Source of all values: a machine-learned model estimating the named method's output, not calculations or measurements. Some random noise has been added.

Method: ML-r2SCAN+rVV10; property: film-substrate work of separation (including relaxation, with the impurity remaining on the surface where it is more stable); structure: Ti(0001) in contact with Ga-ended Ti2GaC(0001) (211 MAX structure) across an interface containing Mn at an areal density of 1.8 nm^-2 (remark: this method has passed no lab check, and failed one on pairs that react); value: about 4.0 J/m².
Property: defect binding energy (pair and separate parts all uncharged, positive means bound); system: an extra Fe atom on the monolayer paired with Sn at a site normally held by W at nearest-neighbour distance in monolayer WSe2; ML-HSE06 value: 2.6 eV.
ML-r2SCAN relaxed adhesion energy (work per area to split the interface, minimized over which surface keeps the impurity) for a film of CoAl(110) on ε-TaN-type TaN(11-20) with 2.6e14 atoms/cm² of Mn at the interface (remark: not checked against measurements): 1.6 J/m2.
Going by ML-r2SCAN+rVV10, the relaxed work of separation (impurity left on the energetically preferred surface) for an overlayer of In(101) on ZrO2(001) (tetragonal zirconia structure) with C at 0.43 monolayer coverage at the buried interface (remark: this method failed a lab check: a work of adhesion's change between two substrates) should be 0.4 J/m2.
Next is the H_i defect and La at a site normally held by Si side by side in zircon, ZrSiO4, where ML-HSE06 puts the neutral-state binding energy at 5.5 eV.
Within ML-r2SCAN, the best-site segregation energy (interface minus semiconductor interior) for the Be_Si substitutional defect at the boundary between Si(110) and a film of ScAl3 (remark: an idealized interface) comes to about -2.2 eV.
At the ML-r2SCAN level, the relaxed work of separation (impurity left on the energetically preferred surface) for Al3Sc(111)/rhombohedral trifluoride-type AlF3(01-12) with Si at an areal density of 7.6 nm^-2 between film and substrate (remark: not checked against measurements) is about 0.8 J/m².
